NdYSc2O6 (R3), antisite Sc on the Y sublattice (Sc_Y), under the most favorable growth conditions for the defect / ML-r2SCAN with HSE06 band edges (remark: further charges may be stable) / defect formation energy with EF halfway between the VBM and CBM: 0.02 eV
Cu3AgP8 (P21), Cl in an interstitial position (Cl_i), under the most favorable growth conditions for the defect / ML-r2SCAN with HSE06 band edges (remark: further charges may be stable) / defect formation energy with EF halfway between the VBM and CBM: 2.29 eV
BaPt2P3 (P21/c), P-site Sc (Sc_P), under the most favorable growth conditions for the defect / ML-r2SCAN with HSE06 band edges (remark: further charges may be stable) / defect formation energy with EF halfway between the VBM and CBM: 2.14 eV
ZnP2 (zinc diphosphide) (P21/c), P-site O (O_P) / an ML model of the study of a defect (r2SCAN, against HSE06's band edges) (remark: further charges may be stable) / E_f(defect) at EF = (EV + EC)/2 for the most favorable chemical potentials: 2.18 eV
ordered Mg0.25Cd0.75Te (Amm2), Mg-site Ho (Ho_Mg), under the most favorable growth conditions for the defect / ML-r2SCAN+rVV10 with HSE06 band edges (remark: further charges may be stable) / defect formation energy with EF halfway between the VBM and CBM: 0.85 eV
Cu4ZnO5 (C2/m), Cu vacancy, in the growth that favours it most / ML-r2SCAN with HSE06 band edges (remark: further charges may be stable) / defect formation energy with EF halfway between the VBM and CBM: 1.16 eV
BaMo4O8(PO4)2 (I-42m), Mo-site Ge (Ge_Mo), under the most favorable growth conditions for the defect / ML-r2SCAN with HSE06 band edges (remark: further charges may be stable) / defect formation energy with EF halfway between the VBM and CBM: 1.94 eV
BaBe2Bi2 (P-3m1), Ba self-interstitial (Ba_i), under the most favorable growth conditions for the defect / ML-r2SCAN+rVV10 with HSE06 band edges (remark: further charges may be stable) / defect formation energy with EF halfway between the VBM and CBM: 3.94 eV
K5Au3Hf4O12 (C2/m), Hf-site Ru (Ru_Hf), under the most favorable growth conditions for the defect / ML-r2SCAN with HSE06 band edges (remark: further charges may be stable) / defect formation energy with EF halfway between the VBM and CBM: 1.54 eV
LaMgCrSeO5 (Fdd2), Cr monovacancy (V_Cr), under the most favorable growth conditions for the defect / ML-r2SCAN with HSE06 band edges (remark: further charges may be stable) / defect formation energy with EF halfway between the VBM and CBM: 2.48 eV
Pb2ZrTiO6 (I4mm), Al on Ti's site / an ML model of the study of a defect (r2SCAN, against HSE06's band edges) (remark: further charges may be stable) / E_f(defect) at EF = (EV + EC)/2 for the most favorable chemical potentials: -0.06 eV
Sm2MgPdO6 (P21/c), O-site C (C_O) / an ML model of the study of a defect (r2SCAN, against HSE06's band edges) (remark: further charges may be stable) / E_f(defect) at EF = (EV + EC)/2 for the most favorable chemical potentials: 8.13 eV
Cs3CaSn2Br9 (Ima2), interstitial C / an ML model of the study of a defect (r2SCAN+rVV10, against HSE06's band edges) (remark: further charges may be stable) / E_f(defect) at EF = (EV + EC)/2 for the most favorable chemical potentials: 3.65 eV
RaCoO3 (Pnma), interstitial O, in the growth that favours it most / ML-r2SCAN with HSE06 band edges (remark: further charges may be stable) / defect formation energy with EF halfway between the VBM and CBM: 2.02 eV
BaYF5 (C2/c), antisite Ba on the Y sublattice (Ba_Y), under the most favorable growth conditions for the defect / ML-r2SCAN with HSE06 band edges (remark: further charges may be stable) / defect formation energy with EF halfway between the VBM and CBM: -0.90 eV
Mg2NbN3 (C2/c), O on N's site, in the growth that favours it most / ML-r2SCAN with HSE06 band edges (remark: further charges may be stable) / defect formation energy with EF halfway between the VBM and CBM: 0.17 eV